CaMg$_{2}$(PO$_{4}$)$_{2}$ (C2/c, No. 15); ML-DFT-r2SCAN; shear modulus 41.8 GPa